formula; space group; case; method; remark; ΔH_f (E_F = E_VBM + E_g/2) [eV]
Ba₆BeO₈Zn; Cmmm, #65; Baᵢ defect, at the defect's most favorable μ limit; ML-r2SCAN with HSE06 band edges; further charges may be stable; 3.50
BaCu₂GeS₄; P3₁21, #152; Cl_S defect, at the defect's most favorable μ limit; ML-r2SCAN with HSE06 band edges; further charges may be stable; 1.42
In₄Se₅Zn; P-3m1, #164; Zn_In defect, at the defect's most favorable μ limit; ML-r2SCAN with HSE06 band edges; further charges may be stable; 0.59
Ag₃LiTe₂; P2₁/c, #14; Liᵢ defect, at the defect's most favorable μ limit; ML-r2SCAN+rVV10 with HSE06 band edges; further charges may be stable; 0.88
ordered Ga₀.₂Al₀.₈P; Imm2, #44; Hᵢ defect, at the defect's most favorable μ limit; ML-r2SCAN with HSE06 band edges; further charges may be stable; 1.96
CuLaTe₂; P2₁/c, #14; Mg_Cu defect, at the defect's most favorable μ limit; ML-r2SCAN with HSE06 band edges; further charges may be stable; 0.94
CdCu₂Se₃SiTe; Cm, #8; As_Te defect, at the defect's most favorable μ limit; ML-r2SCAN with HSE06 band edges; further charges may be stable; 0.63
HfMg₂O₄; I4/mmm, #139; Oᵢ defect, at the defect's most favorable μ limit; ML-r2SCAN with HSE06 band edges; further charges may be stable; 0.89